Surrogate-model predictions for materials that may not exist:

crystal	space group	method	remark	minimum lattice contribution to the thermal conductivity [W/m·K]
La₂Pt₆In	P-3m1	ML-r2SCAN meta-GGA	probably metallic, and in good metals electrons carry most of the heat	0.531